Machine-learning estimates, not calculations

formula, symmetry, system, theory, remark, result
monoclinic HfO2, -, Ca_Hf-Na_i complex, surrogate HSE06, shallow levels aren't counted, +1/-1 level relative to the VBM 0.96 eV
wurtzite GaN, P63mc, complex of Cd at a Ga site and Ti in place of one Ga atom, estimated HSE06, shallow levels aren't counted, transition level above valence band (+1/0) 0.06 eV
monoclinic Ga2O3, -, Mo on Ga's site next to N on O's site, ML-estimated HSE06, shallow levels aren't counted, position of the 0/-1 level above the VBM 3.9 eV
α-Al2O3, -, Li on Al's site next to Mo on Al's site, ML-predicted HSE06, shallow levels aren't counted, transition level above valence band (0/-1) 3.55 eV